Estimates, from a fitted model

For each compound: ML-estimated bulk modulus [GPa]; ML-estimated volume per atom [Å³]; ML-estimated θ_D [K]; ML-estimated thermal conductivity [W/(m K)]; ML-estimated melting temperature [K]
LaCo | 54, 23, 177, 9.7, 1100
C3Se4 | 12.0, 22, 152, 2.43, 500
Ba(CsO)2 | 27.7, 28, 149, 0.98, 1100
Rh2Ru2O7 | 264, 10.3, 491, 16.8, 1600
V2PdO6 | 69, 11.9, 379, 7.4, 1200
Zn0.96Cu0.03Pb0.0075Ca0.0025CO3 | 125, 9.5, 523, 3.39, 1100
Ho2ZnGe2 | 89, 21, 324, 15.1, 1800
AlCo3Li | 121, 12.1, 412, 25.1, 1300
La2Sb4Se3 | 61, 28, 228, 7.9, 1500
indigane | 16.4, 14.1, 230, 4.84, 350
Sb2Te2O | 37.2, 27, 178, 0.87, 810
Ge5Te4O | 31.7, 26, 197, 1.03, 780
RbSbTeO6 | 97, 15.0, 360, 4.11, 1500
Sr(RbO)2 | 40.0, 22, 242, 1.62, 1300
Bi3PdI | 37.0, 31, 124, 8.1, 730
LaV12Cr3Te3S24 | 76, 18.0, 349, 1.63, 1400